Calculated results with some random noise added

{"compound": "baddeleyite-type HfO₂", "system": "nearest-neighbor Ti_Hf–Nᵢ pair", "method": "approximate HSE06", "remark": "Ti_Hf–N_i(+5) may not be converged; Ti_Hf–N_i can rearrange into a lower defect", "trap level E_t − E_v (+5/+3) [eV]": 0.33}
{"compound": "zinc-blende AlAs", "space_group": "F-43m", "system": "Si on Al's site next to a vacancy of As", "method": "approximate HSE06", "remark": "Si_Al–v_As can rearrange into a lower defect", "trap level E_t − E_v (+2/0) [eV]": 0.9}